formula; space group; system; theory; result
(100) Sn2S surface; Pnma; -; an ML model of the study of adsorption in HSE06 (starting from r2SCAN's structures); adsorption energy of H by HSE06 0.73 eV
(110) TaMn4Al8 surface; I4/mmm; -; ML-RPBE; adsorption energy of N by RPBE -0.85 eV
C14H8Cl2O2; P2/c; (10-2) surface; an ML model of the study of adsorption in HSE06+D4 (starting from r2SCAN's structures); adsorption energy of CO by HSE06+D4 -0.27 eV
(01-18) In3CrZr3S8 surface; R-3m; -; an ML model of the study of adsorption in HSE06+D4 (starting from r2SCAN's structures); adsorption energy of H by HSE06+D4 0.11 eV
(110) Hf2CoOs surface; Fm-3m; -; an ML model of the study of adsorption in HSE06 (starting from r2SCAN's structures); adsorption energy of H by HSE06 -1.16 eV
TiV2Rh9; P4/mmm; (110) surface; ML-RPBE; adsorption energy of CH3 by RPBE 0.41 eV
(103) CoInAs surface; Pmn21; -; an ML model of the study of adsorption in HSE06+D4 (starting from r2SCAN's structures); adsorption energy of O by HSE06+D4 0.53 eV
MgPt2In3; Cmcm; (130) surface; an ML model of the study of adsorption in HSE06 (starting from r2SCAN's structures); adsorption energy of CH3 by HSE06 0.74 eV
Rh5ZnAl4; P4/mmm; (100) surface; ML-DFT (r2SCAN); adsorption energy of N by r2SCAN -0.29 eV
(201) Y2ZnSi2 surface; P4/mbm; -; an ML model of the study of adsorption in HSE06 (starting from r2SCAN+rVV10's structures); adsorption energy of CO by HSE06 -1.16 eV
BaLa5Te6; C2/m; (010) surface; an ML model of the study of adsorption in HSE06 (starting from r2SCAN's structures); adsorption energy of Cl by HSE06 -2.47 eV
(001) Ag3TaTe4 surface; Pm; -; ML-RPBE; adsorption energy of N by RPBE 1.71 eV
(105) MnAl2CoSiAs surface; I-4m2; -; ML-RPBE; adsorption energy of CO by RPBE -1.29 eV
(-111) NbVO4 surface; P1; -; ML-DFT (r2SCAN); adsorption energy of H by r2SCAN -0.09 eV
Ta5Ge2As; I4/mcm; (110) surface; ML-RPBE; adsorption energy of H by RPBE -0.90 eV
YNiPt; P63/mmc; (20-21) surface; ML-RPBE; adsorption energy of C by RPBE 2.11 eV
(100) ordered MgTe0.8Se0.2 surface; I-4m2; -; an ML model of the study of adsorption in HSE06+D4 (starting from r2SCAN's structures); adsorption energy of O by HSE06+D4 0.95 eV
(001) Cu3Sn3Pd3W2S18 surface; Amm2; -; an ML model of the study of adsorption in HSE06+D4 (starting from r2SCAN's structures); adsorption energy of CO by HSE06+D4 -0.43 eV
Nb25S48; Cm; (100) surface; ML-DFT (r2SCAN); adsorption energy of H by r2SCAN -0.45 eV
(0001) CuBr2IrTe6 surface; P-31m; -; ML-RPBE; adsorption energy of C by RPBE 4.62 eV
(100) VIr2O6 surface; P21/c; -; an ML model of the study of adsorption in HSE06 (starting from r2SCAN's structures); adsorption energy of CO by HSE06 -1.80 eV
(001) LaScNi10 surface; Pmmm; -; ML-RPBE; adsorption energy of CO by RPBE -1.83 eV
TaNb2BrCl2; P321; (11-20) surface; ML-DFT (r2SCAN); adsorption energy of H by r2SCAN -0.56 eV
yttrium orthoarsenate (YAsO4); C2/c; (100) face; ML-RPBE; adsorption energy of H by RPBE 0.78 eV
(212) Sn4Nb3Al surface; Pmmm; -; ML-DFT (r2SCAN); adsorption energy of O by r2SCAN -1.60 eV
(001) Th10As3Te17 surface; P1; -; ML-RPBE; adsorption energy of H by RPBE -0.03 eV
(110) Ba5Pb3Cl surface; C2/m; -; ML-DFT (r2SCAN); adsorption energy of H by r2SCAN -0.35 eV
(001) NiMnO3 surface; P21/c; -; an ML model of the study of adsorption in HSE06+D4 (starting from r2SCAN+rVV10's structures); adsorption energy of S by HSE06+D4 0.13 eV
(100) Mg3LaSb7 surface; Pnma; -; ML-DFT (r2SCAN); adsorption energy of S by r2SCAN -1.03 eV
Mn4Be3Mo3S4; C2/m; (20-1) surface; ML-RPBE; adsorption energy of N by RPBE -0.21 eV
(40-1) Ni8Se2P surface; C2/m; -; ML-RPBE; adsorption energy of N by RPBE 0.38 eV
(201) Al2Au2Hg surface; P4/mbm; -; ML-BEEF-vdW, on RPBE's structures; adsorption energy of CO by BEEF-vdW -0.43 eV